a film of Sc on AlN(000-1) was studied in ML-r2SCAN with HSE06 band edges (remark: this method failed a lab check), where its electron barrier height equals 0.83 eV. Within ML-r2SCAN with HSE06 band edges, a film of ZrH on diamond(111) (remark: this method failed a lab check) is found to have an electron barrier height of 4.24 eV. a film of Ti₅Sn₃ on BeTe(110) was studied in ML-r2SCAN with HSE06 band edges (remark: this method failed a lab check), where its electron barrier height equals 1.48 eV. Within ML-r2SCAN with HSE06 band edges, V3Ir on β-Ga2O3(001) (remark: this method failed a lab check) is found to have an electron barrier height of 0.04 eV. Ti3Pt5 on GaAs(110) was studied in ML-r2SCAN with HSE06 band edges (remark: this method failed a lab check), where its electron barrier height equals 0.55 eV. a film of Ta₂Ni on CdTe(110) was studied in ML-r2SCAN with HSE06 band edges (remark: this method failed a lab check), where its electron barrier height equals -0.03 eV. Within ML-r2SCAN with HSE06 band edges, a film of Pd₂Ge on AlN(000-1) (remark: this method failed a lab check) is found to have an electron barrier height of 3.66 eV. Within ML-r2SCAN with HSE06 band edges, VNi2Ga on Si(110), with segregated Pd (remark: this method failed a lab check) is found to have an electron barrier height of 0.55 eV. Ca5Si3 on Ge(111) was studied in ML-r2SCAN with HSE06 band edges (remark: this method failed a lab check), where its electron barrier height equals 0.60 eV. Within ML-r2SCAN with HSE06 band edges, a film of Ta on AlN(000-1) (remark: this method failed a lab check) is found to have an electron barrier height of 1.71 eV. Within ML-r2SCAN with HSE06 band edges, CoSn2 on diamond(111) (remark: this method failed a lab check) is found to have an electron barrier height of 4.11 eV. Within ML-r2SCAN with HSE06 band edges, a film of TaAl₃ on 6H-SiC(000-1) (remark: this method failed a lab check) is found to have an electron barrier height of 2.04 eV. a film of CrB on Ge(110) was studied in ML-r2SCAN with HSE06 band edges (remark: this method failed a lab check), where its electron barrier height equals 0.45 eV. Within ML-r2SCAN with HSE06 band edges, a film of TiPt₃ on 4H-SiC(000-1) (remark: this method failed a lab check) is found to have an electron barrier height of 1.11 eV. a film of TiIr on Si(001), with Ir segregation was studied in ML-r2SCAN with HSE06 band edges (remark: this method failed a lab check), where its electron barrier height equals 0.49 eV. a film of MoNi₄ on β-Ga₂O₃(-201) was studied in ML-r2SCAN with HSE06 band edges (remark: this method failed a lab check), where its electron barrier height equals 0.52 eV. a film of Mo₂B on InGaP₂(110) was studied in ML-r2SCAN with HSE06 band edges (remark: this method failed a lab check), where its electron barrier height equals 0.71 eV. Within ML-r2SCAN with HSE06 band edges, YGa2 on GaN(0001) (remark: this method failed a lab check) is found to have an electron barrier height of 0.97 eV. Within ML-r2SCAN with HSE06 band edges, HfAl3 on AlN(10-10) (remark: this method failed a lab check) is found to have an electron barrier height of 2.40 eV. Within ML-r2SCAN with HSE06 band edges, a film of CuAl on AlGaAs₂(001) (remark: this method failed a lab check) is found to have an electron barrier height of 0.88 eV. Ga on H-terminated diamond(110) was studied in ML-r2SCAN with HSE06 band edges (remark: this method failed a lab check), where its electron barrier height equals 4.91 eV. a film of TiIr₃ on SiGe(110) was studied in ML-r2SCAN with HSE06 band edges (remark: this method failed a lab check), where its electron barrier height equals 0.73 eV. LaOs2 on CdTe(001) was studied in ML-r2SCAN with HSE06 band edges (remark: this method failed a lab check), where its electron barrier height equals -0.10 eV. Within ML-r2SCAN with HSE06 band edges, MgGa2 on InP(110) (remark: this method failed a lab check) is found to have an electron barrier height of 0.24 eV. YIn3 on β-Ga2O3(010) was studied in ML-r2SCAN with HSE06 band edges (remark: this method failed a lab check), where its electron barrier height equals 0.13 eV. a film of V₂B₃ on CdSe(000-1) was studied in ML-r2SCAN with HSE06 band edges (remark: this method failed a lab check), where its electron barrier height equals 0.04 eV. Within ML-r2SCAN with HSE06 band edges, a film of WB₂ on CdZnTe₂(001) (remark: this method failed a lab check) is found to have an electron barrier height of 0.65 eV. Within ML-r2SCAN with HSE06 band edges, LaGa2 on AlGaN2(0001) (remark: this method failed a lab check) is found to have an electron barrier height of 1.08 eV. a film of YIr on SiGe(110) was studied in ML-r2SCAN with HSE06 band edges (remark: this method failed a lab check), where its electron barrier height equals 0.58 eV. a film of YAu on c-BN(110) was studied in ML-r2SCAN with HSE06 band edges (remark: this method failed a lab check), where its electron barrier height equals 2.61 eV. a film of PtSb on BeTe(110) was studied in ML-r2SCAN with HSE06 band edges (remark: this method failed a lab check), where its electron barrier height equals 1.91 eV. Within ML-r2SCAN with HSE06 band edges, a film of TiRh₃ on ZnS(110) (remark: this method failed a lab check) is found to have an electron barrier height of 1.27 eV.